Estimates for ideal, clean interfaces

Ti2C(111)/Tb(0001) interface; estimated r²SCAN+rVV10; work of interfacial separation 3.41 J m⁻²